Rough figures, taken from calculations and perturbed at random.

Density functional theory with approximate r2SCAN+rVV10 puts the unrelaxed separation energy per unit area for monolayer SnSe2 on Mo(110) (remark: the sheet didn't stay whole) at about 6.0 J/m².
Turning to a silicon–carbon defect pair (Si_Ga–C_O) in monoclinic gallium(III) oxide, the approximate r2SCAN lowest energy found at a separation of 4.41 Å relative to the nearest-neighbor pair (charge state -1) amounts to about 0.2 eV.
For a vacancy–hafnium defect pair (V_Ga–Hf_Ga) in β-gallium(III) oxide (remark: Hf_Ga–v_Ga can rearrange into a lower defect; v_Ga can rearrange into a lower defect), the approximate HSE06 association energy (neutral pair from neutral constituents, positive = bound) is about 3.53 eV.
Our approximate HSE06 estimate of the metastable transition level ε(-/2-) measured down from the CBM for a gallium–carbon defect pair (Ga_Hf–C_O) in HZO (Pc, compositionally ordered alloy) is 1.7 eV.
